an ML model of the study of a defect (r²SCAN, against HSE06's band edges) gives a selenium interstitial in BiLaO₃ (R3c) (remark: further charges may be stable) a defect's formation energy in mid-gap, under the growth that favours it of 2.90 eV. ML-r²SCAN+rVV10 with HSE06 band edges gives Te on Sb's site in Sb4TeSeS4 (P1) (in the growth that favours it most) (remark: further charges may be stable) a formation energy with Fermi level in mid gap of 0.47 eV. ML-r²SCAN+rVV10 with HSE06 band edges predicts that a magnesium-site vacancy in Be₂MgTe₃ (Cmc2₁) (in the growth that favours it most) (remark: further charges may be stable) has a formation energy with Fermi level in mid gap of 0.26 eV. ML-r²SCAN with HSE06 band edges predicts that a sulfur interstitial in ordered Cd₀.₁₂₅Zn₀.₈₇₅S (P2₁) (in the growth that favours it most) (remark: further charges may be stable) has a formation energy with Fermi level in mid gap of 1.98 eV. ML-r²SCAN+rVV10 with HSE06 band edges gives a magnesium-for-holmium substitution in Ho₂O₁₂S₃ (C2) (in the growth that favours it most) (remark: further charges may be stable) a formation energy with Fermi level in mid gap of -0.37 eV. ML-r²SCAN with HSE06 band edges predicts that a lanthanum-for-barium substitution in Ba₃O₉Te₂ (P6₃/mmc) (in the growth that favours it most) (remark: further charges may be stable) has a formation energy with Fermi level in mid gap of 0.43 eV. ML-r²SCAN with HSE06 band edges predicts that tin on the potassium site in CoK₂O₃Sn (P4̄) (in the growth that favours it most) (remark: further charges may be stable) has a formation energy with Fermi level in mid gap of 1.52 eV. an ML model of the study of a defect (r²SCAN+rVV10, against HSE06's band edges) predicts that a scandium-for-zirconium substitution in O₈Pb₂Zr₃ (C2/m) (remark: further charges may be stable) has a defect's formation energy in mid-gap, under the growth that favours it of -0.45 eV. ML-r²SCAN with HSE06 band edges gives a nickel-for-silicon substitution in Sc₂Si₂O₇ (scandium disilicate) (C2/m) (in the growth that favours it most) (remark: further charges may be stable) a formation energy with Fermi level in mid gap of 2.03 eV. ML-r²SCAN with HSE06 band edges gives interstitial H in MgGeN2 (I-42d) (in the growth that favours it most) (remark: further charges may be stable) a formation energy with Fermi level in mid gap of 1.31 eV. an ML model of the study of a defect (r²SCAN+rVV10, against HSE06's band edges) predicts that an iron-for-aluminum substitution in ordered AlSb₀.₇₅As₀.₂₅ (P4̄3m) (remark: further charges may be stable) has a defect's formation energy in mid-gap, under the growth that favours it of 1.64 eV. an ML model of the study of a defect (r²SCAN, against HSE06's band edges) predicts that a hydrogen interstitial in CdSe (cadmium selenide) (F4̄3m) (remark: further charges may be stable) has a defect's formation energy in mid-gap, under the growth that favours it of 1.34 eV. an ML model of the study of a defect (r²SCAN, against HSE06's band edges) predicts that a hydrogen interstitial in BeCdTe₂ (I4̄2d) (remark: further charges may be stable) has a defect's formation energy in mid-gap, under the growth that favours it of 1.78 eV. ML-r²SCAN+rVV10 with HSE06 band edges gives an oxygen interstitial in Cd₃OTe₂ (Cc) (in the growth that favours it most) (remark: further charges may be stable) a formation energy with Fermi level in mid gap of 1.54 eV. an ML model of the study of a defect (r²SCAN+rVV10, against HSE06's band edges) gives an arsenic-for-oxygen substitution in carbon dioxide phase I (remark: further charges may be stable) a defect's formation energy in mid-gap, under the growth that favours it of 4.10 eV. ML-r²SCAN with HSE06 band edges predicts that Al vacancy in Tm9MgAl15SO40 (Pmna) (in the growth that favours it most) (remark: further charges may be stable) has a formation energy with Fermi level in mid gap of 1.09 eV.